Al$_9$Mn$_2$Y (P6/mmm) / ML-DFT-r2SCAN / reflectance (550 nm) 57.4 %
La$_2$YP$_6$Ir$_3$Pt$_3$ (R3m) / ML-DFT-r2SCAN / reflectance (550 nm) 41.9 %
Au$_2$PdLa$_8$ (C2/m) / ML-DFT-r2SCAN / reflectance (550 nm) 67.0 %
PdBaSi$_2$ (Cmcm) / ML-DFT-r2SCAN / reflectance (550 nm) 41.1 %
La4Mg3Ir2 (P2/m) / ML-DFT-r2SCAN / reflectance (550 nm) 52.2 %
In$_3$Sr (P6$_3$/mmc) / ML-DFT-r2SCAN / reflectance (550 nm) 69.9 %
Pt$_2$ZnAl$_3$Ba$_4$ (P3m1) / ML-DFT-r2SCAN / reflectance (550 nm) 53.3 %
VTlSe$_2$ (P$\bar{6}$m2) / ML-DFT-r2SCAN / reflectance (550 nm) 38.8 %
ScGa (Pnma) / ML-DFT-r2SCAN / reflectance (550 nm) 45.0 %
Ir$_3$Ta$_2$Al (P4/mmm) / ML-DFT-r2SCAN / reflectance (550 nm) 50.4 %
Sc3VBi (Pm-3m) / ML-DFT-r2SCAN / reflectance (550 nm) 45.0 %
Pt$_2$IrMg$_3$Sc$_3$ (P$\bar{6}$2m) / ML-DFT-r2SCAN / reflectance (550 nm) 55.3 %
Pd$_2$RhSb$_6$ (P$\bar{3}$1m) / ML-DFT-r2SCAN / reflectance (550 nm) 64.3 %
SnB$_3$PdPt$_9$ (I4/m) / ML-DFT-r2SCAN / reflectance (550 nm) 56.1 %
Ta$_5$BaGe$_3$ (Cmcm) / ML-DFT-r2SCAN / reflectance (550 nm) 48.9 %
ordered ZnGa$_{0.5}$Al$_{1.5}$ (Pmm2) / ML-DFT-r2SCAN / reflectance (550 nm) 85.4 %